Surrogate-model predictions

ML-estimated r2SCAN+rVV10 predicts that Hf2Si(211) (I4/mcm) on top of FeRh(100) (Pm-3m) has a separation work of 4.04 J m⁻².
ML-estimated r2SCAN+rVV10 gives PdTe(10-10) (P6_3/mmc) on top of ZrTe3(001) (P2_1/m) a separation work of 0.31 J m⁻².
ML-estimated r2SCAN+rVV10 predicts that Ti2C(110) (Fd-3m) on top of MgO(100) (Fm-3m) (remark: this method failed a lab check: work of separation) has a separation work of 1.46 J m⁻².
ML-estimated r2SCAN+rVV10 predicts that Ta2GaC(0001) (P6_3/mmc) on top of Na2S(111) (Fm-3m) (remark: this method failed a lab check: work of separation) has a separation work of 0.95 J m⁻².
ML-estimated r2SCAN+rVV10 predicts that R-3m PdCoO2(0001) on R-3m RbLaS2(10-14) (remark: this method failed a lab check: work of separation) has a separation work of 1.92 J m⁻².
ML-estimated r2SCAN+rVV10 gives RhTe(10-10) (P6_3/mmc) on top of KMgF3(100) (Pm-3m) (remark: this method failed a lab check: work of separation) a separation work of 0.22 J m⁻².
ML-estimated r2SCAN+rVV10 gives CoAl(110) on WSi2(101) (molybdenum disilicide structure) (remark: this method has passed no lab check, and failed one on pairs that react) an ideal work of separation (W_sep) of 4.18 J m⁻².
ML-estimated r2SCAN+rVV10 predicts that F-43m AlP(111)B on Fm-3m CaF2(111) has a separation work of 0.7 J m⁻².
ML-estimated r2SCAN+rVV10 predicts that AlP(110) (F-43m) on top of FeP2(101) (Pnnm) has a separation work of 1.76 J m⁻².
ML-estimated r2SCAN+rVV10 predicts that Ni3Sn4(001) (C2/m) on top of SrPd2(100) (Fd-3m) has a separation work of 2.46 J m⁻².
ML-estimated r2SCAN+rVV10 predicts that P42/mnm TaO2(100) on R-3m KLaS2(0001) (remark: this method failed a lab check: work of separation) has a separation work of 0.39 J m⁻².
ML-estimated r2SCAN+rVV10 predicts that TaN(10-10) (P-6m2) on top of InSb(100) (F-43m) (remark: this method failed a lab check: work of separation) has a separation work of 0.64 J m⁻².
ML-estimated r2SCAN+rVV10 predicts that Zr2Ni(211) (I4/mcm) on top of PdTe2(0001) (P-3m1) has a separation work of 2.87 J m⁻².
ML-estimated r2SCAN+rVV10 predicts that PtGe(001) (Pnma) on top of SrAl4O7(100) (C2/c) (remark: this method failed a lab check: work of separation) has a separation work of 0.68 J m⁻².
ML-estimated r2SCAN+rVV10 predicts that TiSi2(001) (Fddd) on top of AgCoO2(0001) (P6_3/mmc) (remark: this method failed a lab check: work of separation) has a separation work of 2.32 J m⁻².
ML-estimated r2SCAN+rVV10 predicts that PrCd(110) (Pm-3m) on top of TiIr3(110) (Pm-3m) has a separation work of 4.36 J m⁻².
ML-estimated r2SCAN+rVV10 predicts that TaSi2(10-10) (P6_422) on top of TaGe2(10-10) (P6_222) has a separation work of 3.96 J m⁻².
ML-estimated r2SCAN+rVV10 predicts that Tl(0001) (P6_3/mmc) on top of Bi(01-15) (R-3m) has a separation work of 0.69 J m⁻².
ML-estimated r2SCAN+rVV10 predicts that HoTl(111) (Pm-3m) on top of MoSi2(110) (I4/mmm) has a separation work of 2.55 J m⁻².
ML-estimated r2SCAN+rVV10 predicts that Ti2GaN(0001) (P6_3/mmc) on top of Pr2O3(0001) (P-3m1) (remark: this method failed a lab check: work of separation) has a separation work of 2.14 J m⁻².
ML-estimated r2SCAN+rVV10 gives TiB(001) (Pnma) on top of KLaS2(0001) (R-3m) (remark: this method failed a lab check: work of separation) a separation work of 0.43 J m⁻².
ML-estimated r2SCAN+rVV10 gives P42/mnm RuO2(100) on P4/nmm PrOBr(001) (remark: this method failed a lab check: work of separation) a separation work of 0.32 J m⁻².
ML-estimated r2SCAN+rVV10 predicts that Fm-3m Rh(111) on R-3m NaHoS2(0001) (remark: this method failed a lab check: work of separation) has a separation work of 0.54 J m⁻².
ML-estimated r2SCAN+rVV10 predicts that Os(10-11) (P6_3/mmc) on top of WP2(010) (Cmc2_1) has a separation work of 3.86 J m⁻².